Estimates, from a fitted model

Columns: ML-estimated band gap [eV]; ML-estimated hardness [GPa]; ML-estimated thermal conductivity k [W/(m K)]; ML-estimated Debye temperature [K]
RbYbZnS3 2.59 2.3 1.6 222
Cs$_{2}$WO$_{4.9}$Cl$_{1.1}$ 4.61 1.3 0.9 161
bismuth gallium nickel oxide BiGaNiO$_{4}$ 2.39 5.9 2.5 360
RbBi5O8 2.76 2.8 1.0 206
Sn$_{0.7}$Te$_{0.8}$Pb$_{0.2}$Se$_{0.3}$ 0.21 0.69 0.60 175
LiGa(SiSe3)2 2.88 3.5 1.3 233
Na$_{5}$KSe$_{9}$O$_{30}$ 4.38 1.8 2.2 296
monoclinic LaV$_{0.5}$P$_{0.5}$I$_{5}$O$_{16}$ (P2$_{1}$/c) 3.43 2.9 1.2 245
B$_{0.9}$Ge$_{0.1}$N 5.04 26 25 984
monoclinic bismuth samarium bromide Bi$_{0.9}$Sm$_{0.1}$Br$_{3}$ (P2$_{1}$/c) 2.57 0.55 0.34 117
AgI$_{6}$K$_{2}$Sc 2.47 0.9 0.42 123
Co$_{0.27}$Zn$_{0.73}$SiO$_{3}$ 4.35 7.6 3.3 522
KCo2BBr2O3 3.79 3.3 2.5 227
BiOBr$_{0.12}$I$_{0.88}$ 1.71 1.4 0.9 148
Cu$_{1.8}$Ag$_{0.2}$ZnSnS$_{4}$ 1.49 3.0 2.9 300
AlLaSSeO 2.77 4.3 2.0 295
potassium titanium silver sulfide K$_{2}$TiAg$_{2}$S$_{4}$ 2.29 1.8 0.8 224
Sr2MgSi2WO10 3.90 6.9 2.0 466
Rb$_{4}$Sb$_{2}$Au$_{6}$O$_{9}$ 2.41 2.2 0.9 158
Cs4Al4Si19 1.23 5.7 9 381
EuYAgS3 (Cmcm) 2.03 2.0 1.2 257
barium vanadium tungsten oxide Ba$_{2}$V$_{4}$W$_{3}$O$_{18}$ 1.59 6.8 1.9 365
ScAsSe$_{4}$ 1.28 1.6 1.7 199
Nd$_{6}$Ba$_{2}$H$_{4}$O$_{13}$ 4.63 6.0 1.5 334
Nb$_{0.08}$Ta$_{1.92}$AgPS$_{10}$ 1.76 2.2 1.5 201
HgCdOCl 2.68 1.1 1.3 153
BaFeSO 1.20 3.2 2.3 279
erbium mercury sulfide ErHg$_{6}$S$_{6}$ 1.41 1.0 0.51 154
monoclinic Na$_{3}$TeHS$_{4}$ (P2$_{1}$/m) 2.34 1.1 0.8 221
HO$_{6}$ReSm$_{2}$ 1.04 9 1.9 373
ReSeO 1.02 7.9 12 341
YbIn$_{3}$S$_{6}$ 1.35 2.8 1.4 254